Values estimated by a neural network for possibly hypothetical materials:

With ML-DFT-r2SCAN, we obtain for tetragonal YRh₂Ga₂ [#139] a product of resistivity and mean free path of 13.6 ×10⁻¹⁶ Ω m².

With ML-DFT-r2SCAN, we obtain for monoclinic Ca₂Pd₂Au [#15] a plasma frequency along the direction where it is lowest of 3.43 eV.